Estimates, from a fitted model

Columns: ML-estimated Debye θ [kelvins]; ML-estimated total thermal conductivity [W/m·K]; ML-estimated volume per atom [Å³]; ML-estimated formation enthalpy [eV/atom]
NbMnSe3 217, 2.85, 21, -0.9
Mg₂.₉₉Pr₀.₀₁P₂ 442, 5.1, 22, -0.8
La₀.₃₅Li₀.₃₅Sr₀.₃Ti₀.₂Sn₀.₈O₃ [Pm3̄m] 504, 2.01, 12.5, -2.7
B1 Gd1 Pt1 251, 13.0, 16.4, -0.9
Fe1 Ge3 Tm1 301, 8.0, 17.4, -0.46
Ni₀.₅₁Rh₀.₃₄V₂Se₄ 263, 1.74, 18.5, -0.76
Fe₀.₁Si₀.₉Te [Fm3̄m] 236, 1.91, 26, -0.11
Cu2 Ge1 La1 P1 331, 14.9, 17.6, -0.70
Ce1 Ge2 Rh1 259, 12.1, 19.8, -0.9
Zr4Pt2O [Fd-3m] 203, 2.38, 17.2, -1.5
Sr4.97Ba0.03As3 [Pnma] 232, 1.10, 32, -1.2
Ag4 As1 Ba1 Li6 Sb3 259, 1.14, 21, -0.57
As1 S2 Sn1 215, 1.76, 24, -0.37
Co2 Ni1 Ti1 462, 46.0, 11.8, -0.31
Li2 S13 Sb6 Y2 247, 0.78, 23, -0.9
C2 Ho1 Ru1 435, 15.7, 12.6, -0.38